Estimates, from a fitted model

For each compound: ML-estimated band gap E_g [eV]; ML-estimated Debye characteristic temperature [kelvin]; ML-estimated melting point [K]; ML-estimated total thermal conductivity [W/m·K]
In2CuAgTe4 (I-42d) 0.9, 175, 1005, 1.91
cesium silver indium telluride Cs0.96Ag0.04InTe2 1.8, 121, 982, 0.52
barium yttrium aluminum selenide Ba2YAlSe5 (Cmc2_1) 2.6, 225, 1559, 0.76
barium europium telluride Ba0.2Eu0.8Te 2.0, 178, 1811, 1.52
AgIn0.9Ge0.1O2 2.9, 291, 1466, 2.82
ytterbium cadmium zinc sulfide Yb2Cd0.97Zn0.03S4 2.4, 234, 1700, 2.29
KCl0.7Br0.3 7.7, 209, 990, 3.51
silver terbium selenide AgTbSe2 1.7, 206, 1421, 0.89
Li2ZnSiS4 4.0, 373, 1265, 3.76
potassium rubidium vanadium chloride KRb2VCl6 2.5, 182, 878, 0.90
potassium samarium sulfide KSm3S5 2.4, 253, 1777, 1.44
Cu1.8Ag0.2ZnSnSe4 1.0, 242, 1093, 2.44
Mg(BSe2)2 2.9, 261, 996, 5.3
Fe1.02Se0.9S0.1 0.76, 216, 1229, 2.99
AuBiSCl4 2.3, 131, 515, 0.436
calcium dysprosium oxide Ca3Dy4O9 5.5, 413, 2375, 2.21
cadmium magnesium telluride Cd0.3Mg0.7Te 2.7, 179, 1293, 2.12
Sb2Se0.84S2.16 (Pnma) 1.4, 202, 816, 1.01
CaB2H2O5 7.3, 555, 1038, 2.97
KBi0.73Sb0.27Te2 0.41, 163, 981, 0.56
Li2.99Na0.01SH 4.7, 644, 1068, 3.47
Sm3Ge2ClO8 4.9, 383, 1933, 2.29
strontium scandium selenide SrSc2Se4 1.8, 273, 1700, 1.85
SnO0.01Se0.99 0.9, 188, 1047, 1.47